Values estimated by a neural network for real and hypothetical materials:

At the ML-r2SCAN+U shifted to the HSE06 gap level, monoclinic Al3 B1 Cd2 O12 Te2 [C2/c, #15] shows a direct absorption coefficient at 589 nm of 0.0 per μm. At the ML-r2SCAN shifted to the HSE06 gap level, cubic Ho1 Na1 O6 Ra1 W1 [F-43m, #216] shows a direct absorption coefficient at 589 nm of 0.0 per μm. At the ML-r2SCAN+U shifted to the HSE06 gap level, monoclinic Cd1 Ni1 O6 Ru1 [C2, #5] shows a direct absorption coefficient at 589 nm of 30.1 per μm. At the ML-r2SCAN shifted to the HSE06 gap level, trigonal Br2 C1 Ca3 In2 O10 Ra3 [P-3c1, #165] shows a direct absorption coefficient at 589 nm of 0.0 per μm.